Surrogate-model predictions

Q: What does ML-r2SCAN+rVV10 give for a film of RuO2(100) [P42/mnm] on NbN(100) [Fm-3m]?
A: The work of separation is 3.1 J m⁻².

Task: estimate the ML-r2SCAN+rVV10 result for a K(110) coating on NiGe(011) (MnP structure) (remark: this method has passed no lab check, and failed one on pairs that react).
Answer: work of separation 1.2 J m⁻²

Q: What does ML-r2SCAN+rVV10 give for a film of BaMoO3(111) [Pm-3m] on ScAl3(111) [Pm-3m]?
A: The work of separation is 3.2 J m⁻².

Task: estimate the ML-r2SCAN+rVV10 result for a film of TiTc(100) [Pm-3m] on Ti9Se2(010) [Pbam].
Answer: work of separation 4.1 J m⁻²